Learned estimates of DFT results for possibly hypothetical materials

At the ML-r2SCAN level, Ag1 Ca2 Co21 Hf6 P3 [P-3m1] shows a Young's modulus of 158 GPa.
At the ML-r2SCAN+U level, YAg3Ni4O12 [P1] shows an interband ε2 at 3 eV of 6.89.
At the ML-r2SCAN+U level, MgTiO3 (magnesium metatitanate) [Pnma] shows a cv at 298 K of 0.785 J/g·K.
At the ML-r2SCAN level, Cu1 Pd1 Zr6 [I4/mmm] shows a total solar absorptance of an opaque surface of 35.4 %.
According to ML-r2SCAN shifted to the HSE06 gap, Al1 Bi1 F6 [P-31c] has a photovoltaic efficiency limit of a 0.5 μm film from direct optical transitions of 0.0 %.
According to ML-r2SCAN, Cr3 Pd4 Y2 Zn1 [C2] has a reflectivity at 633 nm of 54.8 %.
At the ML-r2SCAN+U level, RbCoTc2O8 [P-3] (at 300 K) shows a phonon thermal diffusivity of 0.68 mm²/s.
At the ML-r2SCAN with HSE06 band edges level, Co on Ta's site in TaAsO5 [P21/c] (in the growth that favours it most) (remark: further charges may be stable) shows a defect formation energy of the +2 charge state for EF at the valence band edge of 2.08 eV.
According to ML-r2SCAN, Ca1 Zn7 [Immm] has a position of the lowest plasmon resonance of 11.8 eV.
At the ML-r2SCAN+rVV10 level, Ag2Cu3S3 [C2] shows a T_vis of a 10 nm film of 75.0 %.
At the ML-r2SCAN level, Cd3 Cu2 Pr1 [R-3m] shows a wavelength of the dip in R(λ) of 451 nm.
At the ML-r2SCAN level, Ge5 Ru4 Te18 [P4_2/mnm] shows a total density of states (TDOS) at EF of 0.261 per eV per atom.